Estimates for ideal, clean interfaces

Task: estimate the ML-r2SCAN+rVV10 result for the orthorhombic magnesium dititanate (001)/quartz-type aluminum arsenate (10-12) interface.
Answer: work of separation 1.5 J/m²

Q: What does ML-r2SCAN+rVV10 give for Pnma FeB(210) on Im-3m W(110)?
A: The work of separation is 4.7 J/m².